Surrogate-model predictions

With ML-estimated HSE06, we obtain for Cu on Sr's site next to Te on O's site in tetragonal SrTiO3 (space group I4/mcm) a complex binding energy for Cu<sub>Sr</sub><sup>0</sup> + Te<sub>O</sub><sup>4+</sup> -> (Cu<sub>Sr</sub>-Te<sub>O</sub>)<sup>4+</sup> (> 0 is attractive) of 1.44 eV.
Calculations on a calcium dopant on an aluminum site adjacent to a tin dopant on an aluminum site (Ca<sub>Al</sub>–Sn<sub>Al</sub>) in aluminum nitride with ML-HSE06 yield a complex binding energy for Ca<sub>Al</sub><sup>+</sup> + Sn<sub>Al</sub><sup>+</sup> -> (Ca<sub>Al</sub>-Sn<sub>Al</sub>)<sup>2+</sup> (> 0 is attractive) of -0.2 eV.
With estimated HSE06, we obtain for interstitial nitrogen (N<sub>i</sub>) diffusion in 3C-silicon carbide (q = +2) a migration barrier of 2.56 eV.
Calculations on Mg on Ga's site next to Mo on Ga's site in β-Ga2O3 (space group C2/m) with ML-predicted HSE06 (remark: shallow levels aren't counted) yield an acceptor ionization energy (-/0) of 3.6 eV.
Calculations on a gallium-on-arsenic antisite adjacent to a lanthanum dopant on a gallium site (Ga<sub>As</sub>–La<sub>Ga</sub>) in gallium arsenide with ML-predicted HSE06 yield a complex binding energy for Ga<sub>As</sub><sup>-</sup> + La<sub>Ga</sub><sup>0</sup> -> (Ga<sub>As</sub>-La<sub>Ga</sub>)<sup>-</sup> (> 0 is attractive) of 0.21 eV.
With surrogate HSE06, we obtain for an aluminum dopant on a germanium site adjacent to a titanium dopant on a germanium site (Al<sub>Ge</sub>–Ti<sub>Ge</sub>) in alpha-quartz germania (space group P3<sub>1</sub>21) (remark: shallow levels aren't counted) a transition level ε(0/+) measured from the VBM of 0.64 eV.
Calculations on a chlorine dopant on an oxygen site adjacent to vanadium at an interstitial site in C-type scandia with ML-HSE06 (remark: shallow levels aren't counted) yield a transition level ε(2+/3+) measured down from the CBM of 2.54 eV.
Calculations on interstitial molybdenum (Mo<sub>i</sub>) diffusion in garnet YAG (q = +2) with ML-r2SCAN yield a migration barrier of 1.24 eV.